Machine-learning estimates, not calculations

{"compound": "R-3m Bi2Te2Se(0001) on R-3c Ga2O3(0001)", "method": "ML-estimated r²SCAN+rVV10", "work of separation [J/m²]": 0.38}
{"compound": "trigonal CaZn₂As₂(0001)/orthorhombic Ba₂ZnBi₂(011)", "method": "ML-estimated r²SCAN+rVV10", "work of separation [J/m²]": 0.76}
{"compound": "cubic Ir(110)/tetragonal NbAs(001)", "method": "ML-estimated r²SCAN+rVV10", "work of separation [J/m²]": 5.57}
{"compound": "orthorhombic Bi₂O₂S(110)/tetragonal Tb₂O₂Te(101)", "method": "ML-estimated r²SCAN+rVV10", "work of separation [J/m²]": 1.4}
{"compound": "P6/mmm YCo5(10-10) on P63/mmc C(0001)", "method": "ML-estimated r²SCAN+rVV10", "work of separation [J/m²]": 1.04}
{"compound": "P63/mmc Ti(0001) on I4/mcm Nb5Ge3(101)", "method": "ML-estimated r²SCAN+rVV10", "work of separation [J/m²]": 4.42}
{"compound": "Fm-3m Pb(111) on P4/mmm Ba2Nb5O9(001)", "method": "ML-estimated r²SCAN+rVV10", "work of separation [J/m²]": 0.86}
{"compound": "cubic ZrN(100)/rhombohedral BaTiF₆(10-10)", "method": "ML-estimated r²SCAN+rVV10", "remark": "this method failed a lab check: work of separation", "work of separation [J/m²]": 1.21}
{"compound": "tetragonal Co₂B(101)/monoclinic BiVO₄(110)", "method": "ML-estimated r²SCAN+rVV10", "remark": "this method failed a lab check: work of separation", "work of separation [J/m²]": 1.28}
{"compound": "I4/mcm Fe2B(101) on C2/m Ni3Sn4(100)", "method": "ML-estimated r²SCAN+rVV10", "work of separation [J/m²]": 3.48}
{"compound": "rhombohedral HgIn(01-12)/cubic NbRh₃(100)", "method": "ML-estimated r²SCAN+rVV10", "work of separation [J/m²]": 3.14}
{"compound": "TaN(10-10) [P-6m2]/hexagonal PtSn(10-10)", "method": "ML-estimated r²SCAN+rVV10", "work of separation [J/m²]": 1.02}
{"compound": "P-3m1 CaMg2As2(0001) on R-3m RbSmSe2(0001)", "method": "ML-estimated r²SCAN+rVV10", "work of separation [J/m²]": 0.26}
{"compound": "I4/mmm SrGa4(103) on I41/amd Mo2N(001)", "method": "ML-estimated r²SCAN+rVV10", "work of separation [J/m²]": 2.34}
{"compound": "P-3m1 Mg3Nb6O11(10-10) on R-3m KSmS2(0001)", "method": "ML-estimated r²SCAN+rVV10", "work of separation [J/m²]": 0.51}
{"compound": "Pnma IrGe(001) on Fm-3m ZrN(100)", "method": "ML-estimated r²SCAN+rVV10", "work of separation [J/m²]": 2.08}
{"compound": "cubic Ir₂P(110)/orthorhombic CoGe₂(111)", "method": "ML-estimated r²SCAN+rVV10", "work of separation [J/m²]": 2.85}
{"compound": "cubic Ba₃SnO(110)/cubic Gd₂O₃(110)", "method": "ML-estimated r²SCAN+rVV10", "remark": "this method failed a lab check: work of separation", "work of separation [J/m²]": 1.27}
{"compound": "Pm-3n Mo3Ge(100) on Aea2 Si2CN4(100)", "method": "ML-estimated r²SCAN+rVV10", "remark": "this method failed a lab check: work of separation", "work of separation [J/m²]": 1.96}
{"compound": "tetragonal Ba₂ZrO₄(001)/tetragonal Pb₂ZrTiO₆(110) [perovskite (100)]", "method": "ML-estimated r²SCAN+rVV10", "work of separation [J/m²]": 2.69}
{"compound": "tetragonal VNi₃(112)/trigonal MgI₂(01-11)", "method": "ML-estimated r²SCAN+rVV10", "remark": "this method failed a lab check: work of separation", "work of separation [J/m²]": 1.02}
{"compound": "hexagonal TaGe₂(10-11)/tetragonal ZrH₂(112)", "method": "ML-estimated r²SCAN+rVV10", "work of separation [J/m²]": 2.48}
{"compound": "Bi(0001) on a MgF₂(100) (rutile type) substrate", "method": "ML-estimated r²SCAN+rVV10", "remark": "this method failed a lab check: a work of adhesion's change between two substrates", "work of separation [J/m²]": 0.2}
{"compound": "R-3m BaSiF6(11-20) on R-3m Sb2Te2Se(0001)", "method": "ML-estimated r²SCAN+rVV10", "work of separation [J/m²]": 0.19}